Machine-learning estimates, not calculations

With estimated HSE06, we obtain for a nearest-neighbor pair of interstitial N and Ba replacing a Hf atom in monoclinic HfO2 a binding energy with pair and constituents neutral of 3.23 eV. Calculations on Zr occupying one In site in the first coordination shell of a single S atom replacing O in bixbyite In2O3 with ML-estimated HSE06 yield a binding energy, neutral complex from neutral partners of -0.25 eV.